Estimated by a model fitted to DFT

tetragonal Ir3Si(101)/W5Si3-type V5Si3(110) by ML-estimated r2SCAN+rVV10 → work of interfacial separation 5.4 J/m2
tetragonal AgIn5Se8(001)/orthorhombic Sr2Nb2O7(010) by ML-estimated r2SCAN+rVV10 → work of interfacial separation 0.4 J/m2
cubic Ir(111)/body-centered cubic Ra(110) by ML-estimated r2SCAN+rVV10 → work of interfacial separation 2.7 J/m2
tetragonal Nb5Te4(100)/tetragonal TaMoN(001) by ML-estimated r2SCAN+rVV10 → work of interfacial separation 0.6 J/m2
Pt(111)/TaSi2(10−11) stack by ML-estimated r2SCAN+rVV10 (remark: this method has passed no lab check, and failed one on pairs that react) → work of separation (WoS) 4.4 J/m2
monoclinic Pd5B2(100)/tetragonal VNi3(112) by ML-estimated r2SCAN+rVV10 → work of interfacial separation 3.8 J/m2
orthorhombic Cu2SnTe3(010)/TiO2(101) (I41/amd) by ML-estimated r2SCAN+rVV10 (remark: this method failed a lab check: work of separation) → work of interfacial separation 0.3 J/m2
rhombohedral NiS(10-11)/hexagonal Zr(10-10) by ML-estimated r2SCAN+rVV10 → work of interfacial separation 4.3 J/m2
cubic HfRu(100)/cubic RhSi(100) by ML-estimated r2SCAN+rVV10 → work of interfacial separation 4.4 J/m2
Pd(111)/Sc-terminated ScB2(11−21) stack by ML-estimated r2SCAN+rVV10 (remark: this method has passed no lab check, and failed one on pairs that react) → work of separation (WoS) 3.5 J/m2
B2 NdCd(100)/hexagonal ZnO(11-20) by ML-estimated r2SCAN+rVV10 (remark: this method failed a lab check: work of separation) → work of interfacial separation 3.4 J/m2
Pb(001)/ZrSiO4(100) stack by ML-estimated r2SCAN+rVV10 (remark: this method failed a lab check: a work of adhesion's change between two substrates) → work of separation (WoS) 0.4 J/m2
Zn(0001)/Ti-terminated Ti3AlC2(0001) stack by ML-estimated r2SCAN+rVV10 (remark: this method has passed no lab check, and failed one on pairs that react) → work of separation (WoS) 3.4 J/m2
hexagonal YSi2(11-20)/cubic ZrRu(110) by ML-estimated r2SCAN+rVV10 → work of interfacial separation 3 J/m2
P63/mmc NbSe2(0001) on I4/mcm Ta2B(101) by ML-estimated r2SCAN+rVV10 → work of interfacial separation 2.6 J/m2
hexagonal Re(10-11)/rhombohedral GeSb2Te4(0001) by ML-estimated r2SCAN+rVV10 (remark: this method failed a lab check: work of separation) → work of interfacial separation 1.8 J/m2